Neural-network predictions for known or invented materials

crystal	space group	case	method	remark	result
monoclinic KSbSi<sub>2</sub>O<sub>6</sub> (10-1) surface	P2<sub>1</sub>, #4	-	ML-r2SCAN	-	E<sub>vac</sub> − E<sub>VBM</sub> 5.65 eV
Ir4Be3	I4/mmm	-	ML-LDA	-	rigidity modulus 161 GPa
monoclinic TiTaN<sub>3</sub>O<sub>12</sub>	P2/m, #10	-	ML-r2SCAN	-	static ε<sub>r</sub> 14.2
Ca2GeO4	I-4	-	ML-r2SCAN	-	Tr(κ<sub>L</sub>)/3 of the isotopically pure material at room temperature (BTE, r2SCAN functional) 4.1 W/m·K
tetragonal HoB<sub>4</sub>	P4/mbm, #127	Ho–B antisite pair, charge: 0	ML-r2SCAN	-	antisite pair formation energy (nearby sites) 8.76 eV
cubic BiFeBa<sub>2</sub>O<sub>6</sub>	Fm-3m, #225	at T = 300 K	ML-r2SCAN	-	k<sub>L</sub> (no isotope scattering) 4.8 W/m·K
Fe(110) on a tetragonal zirconia-structured HfO<sub>2</sub>(001) substrate	-	-	ML-r²SCAN+rVV10 with HSE06 band edges	-	electron injection barrier 1.85 eV
monoclinic TeO<sub>2</sub>	C2/c, #15	F on the O site, under the most favorable growth conditions for the defect	ML-r²SCAN+rVV10 with HSE06 band edges	further charges may be stable	formation energy ΔE<sub>f</sub> with the Fermi level at the center of the bandgap 0.63 eV
trigonal SrMg<sub>2</sub>Bi<sub>2</sub>(0001)/cubic SiC<sub>2</sub>N<sub>4</sub>(111) junction	-	-	ML-r²SCAN+rVV10 with HSE06 band edges	-	valence band lineup (SrMg<sub>2</sub>Bi<sub>2</sub> measured from SiC<sub>2</sub>N<sub>4</sub>) 3.52 eV
amorphous Sb41Ta33Sr26 oxide	-	-	ML-r2SCAN	a learned potential made the glass	formation energy E<sub>f</sub> -2.58 eV/atom
junction between ZnCdS (Zn content 6.25%) and InP, coherently strained to (001)-oriented InP	-	-	ML-HSE06 + spin-orbit coupling	this method failed a lab check	conduction band lineup (InP measured from Zn<sub>0.0625</sub>Cd<sub>0.9375</sub>S) 0.16 eV
triclinic MoScRbO<sub>3</sub>F<sub>4</sub>	P-1, #2	-	ML-r2SCAN	-	effective mass of electrons 6.3 m₀